Machine-learning estimates, not calculations

Task: estimate the estimated r²SCAN+rVV10 result for rhombohedral SrSn₂As₂ (0001) with a fcc Ag (110) overlayer.
Answer: W_sep 0.99 J m-2

Q: What does estimated r²SCAN+rVV10 give for Bi (0001) on NbB (010) (remark: this method has passed no lab check, and failed one on pairs that react)?
A: The W_sep is 1.67 J m-2.